# ML estimates for materials that may not exist

ML-r2SCAN meta-GGA run on monoclinic Zn14Mn2La16B7N26 (C2/m) finished: formation energy per atom = -1.10 eV per atom
ML-r2SCAN meta-GGA run on amorphous Ta2O5-SiO2-HfO2 (29.9 mol% Ta2O5 and 29.9 mol% HfO2, balance SiO2) (remark: a learned potential made the glass) finished: static k value = 11.5
ML-r2SCAN meta-GGA run on cubic AlGa3P4 (P-43m) (remark: without LO-TO splitting) finished: maximum zone-center phonon frequency (no LO-TO splitting) = 430 cm^-1
ML-HSE06 hybrid DFT run on monoclinic ZnBiKTe3 (P21/m), I dopant on a Te site (I_Te) (remark: further charges may be stable) finished: (0/+1) CTL above the VBM = 1.47 eV
ML-r2SCAN meta-GGA run on orthorhombic gadolinium molybdate (Gd2Mo3O12) (Amm2), (0 1 0) facet finished: surface energy σ = 0.50 J m-2
ML-r2SCAN meta-GGA run on Ta3TiC (Cmcm), (130) surface finished: hydrogen adsorption energy calculated with the r²SCAN functional = -1.35 eV
ML-r2SCAN meta-GGA run on (1 0 0)-oriented monoclinic MoZrO5 surface (C2/c) finished: ionisation energy = 7.50 eV
ML-r2SCAN+rVV10 run on Immm V3B4(001)/P-3m1 BaMg2Bi2(0001) interface (remark: this method failed a lab check) finished: work per unit area to separate the interface into two free surfaces = 2.05 J m-2
ML-RPBE run on (0001)-oriented rhombohedral OsFeTi4Ta2 surface (R-3m) finished: DFT (RPBE) adsorption energy for O* = -2.61 eV
ML-r2SCAN+rVV10 run on amorphous SiO2-Al2O3-WO3 (16.3 mol% WO3 and 8.7 mol% Al2O3, balance SiO2) (remark: a learned potential made the glass) finished: formation energy = -2.82 eV per atom
ML-r2SCAN+rVV10 run on Re(0001) deposited on orthorhombic perovskite-structured YAlO3(010) (remark: this method failed a lab check) finished: reversible work per unit area to separate the interface into two free surfaces = 2.23 J m-2
ML-HSE06 hybrid DFT run on (0001)-oriented rhombohedral Ta2Ba3O8 surface (R-3m), from the bulk band edges finished: ionisation energy = 5.44 eV
ML-r2SCAN meta-GGA run on Ag2Ca6Li (Fm-3m) finished: K0 = 22.5 GPa
ML-r2SCAN+rVV10 with HSE06 band edges run on Ta(110) deposited on lithiophosphate-structured Li3PO4(110) finished: n-type Schottky barrier height = 3.61 eV
ML-r2SCAN+rVV10 with HSE06 band edges run on Pt(111) deposited on scheelite-structured BaWO4(001) finished: n-type Schottky barrier height = 2.88 eV
ML-r2SCAN on a learned potential's paths run on orthorhombic InMnSi (Pnma), Si vacancy (V_Si) diffusion, path: the easiest finished: diffusion barrier = 0.75 eV
ML-r2SCAN+U and HSE06 run on CoPbMn2O5 (P21212) finished: total (electronic + ionic) dielectric constant = 23.5
ML-r2SCAN+rVV10 run on P-3m1 BaMg2Bi2(0001)/C2/m CuAl(11-2) interface (remark: this method failed a lab check) finished: work per unit area to separate the interface into two free surfaces = 1.46 J m-2
ML-r2SCAN meta-GGA run on orthorhombic zinc tantalate, neutral O monovacancy (V_O), O-rich finished: E_form = 5.70 eV
ML-r2SCAN+U run on monoclinic Cu2Fe22MnO27 (C2) finished: estimated Eg = 0.62 eV
ML-HSE06 hybrid DFT run on monoclinic MoTe2O7 (P21/c) finished: clamped-ion dielectric permittivity ε(∞) = 4.19
ML-r2SCAN meta-GGA run on orthorhombic ZnY3N (Cmcm) (remark: without LO-TO splitting) finished: maximum zone-center phonon frequency (no LO-TO splitting) = 390 cm^-1
ML-HSE06 + spin-orbit coupling run on InxGa1−xAs (x = 0.5)–AlAs heterointerface, pseudomorphic on GaAs(110) (remark: this method failed a lab check) finished: CBM of AlAs relative to In0.5Ga0.5As = 0.39 eV
ML-r2SCAN meta-GGA run on CaSn6Au (P4/mmm) finished: K0 = 53 GPa
ML-HSE06 hybrid DFT run on orthorhombic Cr3Ta6KS4 (Imm2) finished: estimated Eg = 0.00 eV
ML-r2SCAN+rVV10 with HSE06 band edges run on cubic GaIn7P8 (F-43m), Tb at the In position, in the growth that favours it most (remark: further charges may be stable) finished: defect formation enthalpy with the Fermi energy at midgap = 1.79 eV
ML-r2SCAN+rVV10 run on Pm-3m HoHg(110)/I4/mcm Ni2B(110) interface, lattice match 3 (remark: this method failed a lab check) finished: work per unit area to separate the interface into two free surfaces = 3.73 J m-2
ML-HSE06 on a learned potential's paths run on orthorhombic barium orthostannate (Ba2SnO4) (Pnma), Ba vacancy (V_Ba) diffusion, ion charge: 2, path: the easiest finished: diffusion barrier = 1.13 eV
ML-r2SCAN meta-GGA run on CoSn2/Si(001) Schottky junction, with segregated Ir finished: specific interface energy γi = 0.39 J m-2
ML-RPBE run on (20-21)-oriented trigonal Bi4RhCo3 surface (P-3m1) finished: DFT (RPBE) adsorption energy for C* = 2.91 eV
ML-r2SCAN+U run on manganotapiolite (manganese tantalate), at T = 300 K finished: isotopically pure κph = 6.4 W/(m K)
ML-r2SCAN meta-GGA run on (2 1 1)-oriented tetragonal Cu8Se surface (I4/mmm) finished: work function φ = 4.57 eV